# Approximate values from a learned model for real and hypothetical materials (not first-principles results)

1. Ca2SmAlO5 (Cmc21): ML-r2SCAN + spin-orbit coupling (remark: 4f levels left out) r2SCAN gap with SOC 4.45 eV
2. tetragonal CaNaTlF<sub>6</sub> (P4<sub>2</sub>nm): ML-r2SCAN + spin-orbit coupling r2SCAN gap with SOC 4.43 eV
3. monoclinic CuKRbSb (P2<sub>1</sub>/m): ML-r2SCAN + spin-orbit coupling r2SCAN gap with SOC 1.33 eV
4. monoclinic ZnGeSbAs (Cc): ML-r2SCAN + spin-orbit coupling r2SCAN gap with SOC 0.21 eV
5. CaAcSi4N7 (P63mc): ML-r2SCAN + spin-orbit coupling r2SCAN gap with SOC 3.15 eV
6. monoclinic Fe<sub>2</sub>AgLiS<sub>4</sub> (Pc): ML-r2SCAN + spin-orbit coupling r2SCAN gap with SOC 0.98 eV
7. monoclinic MgTi<sub>2</sub>F<sub>8</sub> (P2<sub>1</sub>/c): ML-r2SCAN + spin-orbit coupling r2SCAN gap with SOC 1.30 eV
8. Cs2SrUSb2 (P-4m2): ML-r2SCAN + spin-orbit coupling r2SCAN gap with SOC 0.30 eV
9. orthorhombic TaLiCs<sub>2</sub>Te<sub>4</sub> (Fddd): ML-r2SCAN + spin-orbit coupling r2SCAN gap with SOC 1.55 eV
10. triclinic C<sub>13</sub>H<sub>9</sub>IP<sub>2</sub>O<sub>2</sub> (P-1): ML-r2SCAN + spin-orbit coupling r2SCAN gap with SOC 3.31 eV
11. orthorhombic WRb<sub>2</sub>S<sub>4</sub> (Pnma): ML-r2SCAN + spin-orbit coupling r2SCAN gap with SOC 2.10 eV
12. rhombohedral YTlLi<sub>2</sub>Cl<sub>6</sub> (R-3): ML-r2SCAN + spin-orbit coupling r2SCAN gap with SOC 4.49 eV
13. monoclinic ZnGeI<sub>4</sub> (C2/m): ML-r2SCAN + spin-orbit coupling r2SCAN gap with SOC 2.12 eV
14. LiLaZnAs2 (P3m1): ML-r2SCAN + spin-orbit coupling r2SCAN gap with SOC 0.75 eV
15. tetragonal Mg<sub>2</sub>TlKF<sub>6</sub> (P4/mmm): ML-r2SCAN + spin-orbit coupling r2SCAN gap with SOC 4.83 eV
16. rhombohedral TiAu<sub>3</sub>LiS<sub>4</sub> (R3m): ML-r2SCAN + spin-orbit coupling r2SCAN gap with SOC 1.30 eV
17. Cs6Ra3Na3NbH20 (C2/c): ML-r2SCAN + spin-orbit coupling r2SCAN gap with SOC 2.39 eV
18. triclinic TlBa<sub>3</sub>Se<sub>4</sub>Br (P-1): ML-r2SCAN + spin-orbit coupling r2SCAN gap with SOC 2.01 eV
19. monoclinic BiMg<sub>3</sub>As<sub>2</sub>P (C2/m): ML-r2SCAN + spin-orbit coupling r2SCAN gap with SOC 0.46 eV
20. orthorhombic AlMgLi<sub>2</sub>Fr<sub>3</sub>H<sub>10</sub> (Pbcn): ML-r2SCAN + spin-orbit coupling r2SCAN gap with SOC 3.45 eV
21. orthorhombic Zn<sub>2</sub>Si<sub>3</sub>Ag<sub>6</sub>Hg<sub>2</sub>O<sub>13</sub> (Pmn2<sub>1</sub>): ML-r2SCAN + spin-orbit coupling r2SCAN gap with SOC 0.44 eV
22. triclinic Si<sub>15</sub>H<sub>9</sub>F<sub>5</sub>N<sub>2</sub>O<sub>2</sub> (P-1): ML-r2SCAN + spin-orbit coupling r2SCAN gap with SOC 2.21 eV
23. monoclinic In<sub>5</sub>Sc<sub>2</sub>YSe<sub>12</sub> (P2<sub>1</sub>/m): ML-r2SCAN + spin-orbit coupling r2SCAN gap with SOC 0.96 eV
24. Cs3Ge2Br4At3 (Imm2): ML-r2SCAN + spin-orbit coupling r2SCAN gap with SOC 0.74 eV
25. Sr3CdON2 (P-1): ML-r2SCAN + spin-orbit coupling r2SCAN gap with SOC 0.87 eV
26. cubic Zr<sub>3</sub>Ba<sub>4</sub>TeO<sub>12</sub> (Im-3m): ML-r2SCAN + spin-orbit coupling r2SCAN gap with SOC 2.33 eV
27. hexagonal CoH<sub>23</sub>C<sub>29</sub>N<sub>9</sub>O<sub>6</sub> (P6<sub>3</sub>): ML-r2SCAN + spin-orbit coupling r2SCAN gap with SOC 1.62 eV
28. monoclinic BaAsS<sub>3</sub> (P2<sub>1</sub>/c): ML-r2SCAN + spin-orbit coupling r2SCAN gap with SOC 2.63 eV
29. triclinic Li<sub>3</sub>ScH<sub>12</sub>Au<sub>2</sub> (P1): ML-r2SCAN + spin-orbit coupling r2SCAN gap with SOC 2.34 eV
30. Cs3Ag3P2 (R-3m): ML-r2SCAN + spin-orbit coupling r2SCAN gap with SOC 1.52 eV
31. monoclinic Rb<sub>4</sub>GeO<sub>3</sub>N<sub>2</sub>H<sub>4</sub> (P2<sub>1</sub>/c): ML-r2SCAN + spin-orbit coupling r2SCAN gap with SOC 3.17 eV
32. V2H9N5O7 (P-1): ML-r2SCAN + spin-orbit coupling r2SCAN gap with SOC 2.10 eV